Surrogate-model predictions for possibly hypothetical materials:

orthorhombic Sr₂MgSeS₆(1 0 0) surface (Ama2)
functional: ML-r2SCAN
ionisation energy: 5.05 eV

rhombohedral Ac₂NiSiO₆ (R-3)
functional: ML-HSE06
predicted band gap Eg: 5.07 eV

Ba4Ir (Cmmm)
functional: ML-r2SCAN+rVV10
ΔEf: -0.15 eV atom⁻¹

tetragonal InPaO₄ (I4₁/amd)
functional: ML-DD-RSH-CAM with spin-orbit coupling
predicted band gap Eg: 4.80 eV